Estimated by a model fitted to DFT

crystal & space group & case & method & remark & result \\
\hline
4H-SiC & - & nearest-neighbor pair of Pd substituting for C and N substituting for C & ML-estimated HSE06 & shallow levels aren't counted & ε(+3/+2) above the valence band maximum 0 eV \\
2H-MoS2 & P63/mmc & Si substituting for Mo in the first coordination shell of Se on the S sublattice & ML-HSE06 & - & pair binding energy at total charge -1 0 eV \\
fluorite CaF2 & - & S(i) with charge -2 & surrogate HSE06 & - & activation energy for migration 1.09 eV \\
β-Si3N4 & - & nearest-neighbour configuration of the Ta-on-Si substitution and one C atom in place of a host N atom & estimated HSE06 & - & binding energy (positive if they attract) (C_N(-1) + Ta_Si(-1) → C_N–Ta_Si(-2)) -0.55 eV \\
diamond cubic Si & - & one Mn atom in an interstitial position paired with the Cu_i defect at nearest-neighbour distance & ML-estimated HSE06 & - & binding energy, neutral complex from neutral partners 0.87 eV \\
zinc-blende GaAs & F-43m & Te on the As site beside Si replacing a Ga atom & ML-HSE06 & - & energy gain upon Si_Ga(+1) + Te_As(+1) → Si_Ga–Te_As(+2) -0.51 eV \\
α-Al2O3 & R-3c & W substituting for Al beside Ca substituting for Al & ML-HSE06 & shallow levels aren't counted & energy of the -2/-3 transition above the valence band top 7.7 eV \\
monoclinic ZrO2 & - & nearest-neighbor pair of a Li atom at an interstitial site and Cl replacing an O atom & ML-predicted HSE06 & shallow levels aren't counted & +4/+2 level relative to the VBM 0.42 eV \\
GaP & F-43m & interstitial Hf atoms [0], zinc-blende & ML-r2SCAN & - & rate-limiting migration barrier 1.56 eV \\
monoclinic HfO2 & P21/c & barium in place of one hafnium atom next to a nitrogen interstitial & ML-estimated HSE06 & shallow levels aren't counted & transition level above valence band (-1/-3) 3.22 eV \\
InGaAs2 & P-4m2 & B migration by the interstitial mechanism, ordered zinc-blende, charge -1 & ML-r2SCAN & - & migration barrier 0.98 eV \\
wurtzite AlN & - & Ca on Al's site next to Ta on Al's site & ML-HSE06 & - & binding energy (positive if they attract) (between neutral defects) 4.08 eV \\
bixbyite Sc2O3 & - & P at a site normally held by O directly beside Cd at a site normally held by Sc & estimated HSE06 & - & binding energy (positive if they attract) (Cd_Sc(-1) + P_O(-1) → Cd_Sc–P_O(-2)) 0.14 eV \\
zircon, ZrSiO4 & - & interstitial As atoms in charge state +5 & ML-estimated r2SCAN & - & migration barrier 1.62 eV \\
BN & F-43m & P on B's site next to Si on B's site & ML-estimated HSE06 & shallow levels aren't counted & thermodynamic +3/+1 level above the valence band 3.4 eV \\
tetragonal SrTiO3 & - & Be_Ti-C_i pair & surrogate HSE06 & - & binding energy of the pair in charge state -1 1.12 eV \\
zinc-blende GaSb & F-43m & Re_Ga-V_Ga pair & ML-predicted HSE06 & - & fixed-charge binding energy (q = 0) 0.75 eV \\
rutile SnO2 & - & mobile interstitial Ga in charge state +1 & surrogate HSE06 & - & activation energy for migration 0.53 eV \\
diamond-cubic Ge & Fd-3m & nearest-neighbour pair of In at a site normally held by Ge and the Al_Ge substitutional defect & ML-HSE06 & - & binding energy (positive if they attract) (Al_Ge(-1) + In_Ge(-1) + 2 h⁺ → Al_Ge–In_Ge(0)) -0.12 eV \\
diamond (carbon) & - & In at a substitutional site adjacent to an interstitial vanadium atom & ML-HSE & - & binding energy of the complex for neutral pair from neutral constituents (energy released on pairing) 4.8 eV \\
monoclinic Ga2O3 & - & Si on the Ga site paired with a Si atom occupying a Ga site & ML-HSE06 & - & binding energy (positive if they attract) (Fermi level at the host's own trapped hole's level) -0.3 eV \\
cubic BAs & - & single Ti atom replacing B adjacent to Sb substituting for B & surrogate HSE06 & shallow levels aren't counted & +2/+1 level, VBM-referenced 0.88 eV \\
zinc-blende ZnS & - & nearest-neighbor pair of N on the S site and N on the S site & ML-estimated HSE06 & - & binding energy (Fermi level at mid-gap) -0.31 eV \\
hexagonal La2O3 & - & Ni_i defect in the first coordination shell of interstitial N & surrogate HSE06 & - & binding energy (positive if they attract) (N_i(+1) + Ni_i(+2) → N_i–Ni_i(+3)) 0.21 eV \\
rutile TiO2 & - & Si atom at an interstitial site [+2] & ML-predicted r2SCAN & - & migration barrier 0.99 eV \\
rock-salt MgO & - & P on O moving with a neighbouring V_O in charge state +3 & estimated HSE06 & - & migration barrier 2.52 eV \\
Si2N2O & Cmc21 & vacancy of Si next to interstitial H & estimated HSE06 & - & binding energy (positive if they attract) (v_Si(0) + H_i(+1) → v_Si–H_i(+1)) 2.05 eV \\
zinc-blende SiGe & - & C at an interstitial site with an interstitial H atom as its nearest neighbour, an ordered alloy & ML-predicted HSE06 & - & binding energy (positive if they attract) (Fermi level at the conduction band's bottom) 1.34 eV \\
Cu2O & Pn-3m & Co_i-H_i pair & ML-HSE06 & shallow levels aren't counted & location of ε(+1/0) above the valence band edge 1.27 eV \\
α-BeO & - & nearest-neighbour configuration of a single H interstitial and the Nb_Be substitutional defect & ML-HSE06 & - & energy gain upon Nb_Be(+1) + H_i(0) → Nb_Be–H_i(+1) 2.1 eV \\
Au & Fm-3m & Cr hopping via vacancies, fcc, on Au's site, paired with a vacancy of Au & ML-estimated r2SCAN & - & rate-limiting migration barrier 0.73 eV \\
α-quartz SiO2 & - & -1 state of Br on interstitial sites & surrogate HSE06 & - & diffusion barrier 0.3 eV \\